InGaN2(010) [wurtzite (10-10)] on a BaSnF6(10-10) substrate / ML-r²SCAN+rVV10 with HSE06 band edges / valence offset (film less substrate): 5.21 eV
Ag2SiS3(10-1) on a CdF2(111) substrate / ML-r²SCAN+rVV10 with HSE06 band edges / valence offset (film less substrate): 3.69 eV
tetragonal ZrO2(001) on an AlN(10-10) substrate / ML-r²SCAN+rVV10 with HSE06 band edges / valence offset (film less substrate): -1.76 eV
Ga2AsP(112) [zincblende (110)] on a CaCd2As2(0001) substrate / ML-r²SCAN+rVV10 with HSE06 band edges / valence offset (film less substrate): -0.37 eV
tetragonal ZrO2(001) on a RbLuS2(10-11) substrate, coincidence cell 2 / ML-r²SCAN+rVV10 with HSE06 band edges / valence offset (film less substrate): -2.81 eV
Cmc21 Ca3Ti2O7(110) on P42/mnm SnO2(110), fit 4 / ML-r²SCAN+rVV10 with HSE06 band edges / valence offset (film less substrate): 0.34 eV
Ba3As2O8(0001) on a BaSrTi2O6(110) [perovskite (100)] substrate, coincidence cell 2 / ML-r²SCAN+rVV10 with HSE06 band edges / valence offset (film less substrate): -0.92 eV
Sr3Ti2O7(001) on a MgBe2N2(10-11) substrate / ML-r²SCAN+rVV10 with HSE06 band edges / valence offset (film less substrate): -2.00 eV
Ba2MgWO6(100) on an InGaP2(001) [zincblende (100)] substrate / ML-r²SCAN+rVV10 with HSE06 band edges / valence offset (film less substrate): -2.18 eV
Fm-3m Rb2O(111) on C2/c BiVO4(010) / ML-r²SCAN+rVV10 with HSE06 band edges / valence offset (film less substrate): 2.30 eV
PdSe(100) on a CuInSe2(101) substrate / ML-r²SCAN+rVV10 with HSE06 band edges / valence offset (film less substrate): -0.09 eV
CdTe(110) on a BeTe(100) substrate / ML-r²SCAN+rVV10 with HSE06 band edges / valence offset (film less substrate): -0.32 eV
CaMg2Sb2(0001) on a RbO(011) substrate / ML-r²SCAN+rVV10 with HSE06 band edges / valence offset (film less substrate): 0.58 eV
R-3 MgPdF6(01-12) on Cmcm InVO4(010) / ML-r²SCAN+rVV10 with HSE06 band edges / valence offset (film less substrate): -1.20 eV
CaTe(100) on a PbS(100) substrate / ML-r²SCAN+rVV10 with HSE06 band edges / valence offset (film less substrate): -0.19 eV
PbSe(111) on a Ca3SiO(001) substrate / ML-r²SCAN+rVV10 with HSE06 band edges / valence offset (film less substrate): -1.13 eV
PbClF(001) on a PdP2O6(010) substrate / ML-r²SCAN+rVV10 with HSE06 band edges / valence offset (film less substrate): 0.84 eV
Fm-3m CaF2(111) on Pnma SrCaGe(100) / ML-r²SCAN+rVV10 with HSE06 band edges / valence offset (film less substrate): -7.22 eV
Fm-3m NaF(100) on P-4m2 InGaP2(100) [zincblende (110)] / ML-r²SCAN+rVV10 with HSE06 band edges / valence offset (film less substrate): -4.75 eV
Sn2S3(101) on a NiO(100) substrate / ML-r²SCAN+rVV10 with HSE06 band edges / valence offset (film less substrate): 0.87 eV
Fm-3m CrN(100) on Pnma TaVO5(100) / ML-r²SCAN+rVV10 with HSE06 band edges / valence offset (film less substrate): 2.53 eV
ZnGeN2(100) on a ZnO(0001)A substrate / ML-r²SCAN+rVV10 with HSE06 band edges / valence offset (film less substrate): 0.63 eV
GdAlO3(001) on a Cu2ZnGeSe4(101) substrate / ML-r²SCAN+rVV10 with HSE06 band edges (remark: 4f levels left out) / valence offset (film less substrate): -2.89 eV
I222 Ag2BaSnSe4(001) on Pnma BaSi2O5(100) / ML-r²SCAN+rVV10 with HSE06 band edges / valence offset (film less substrate): 2.19 eV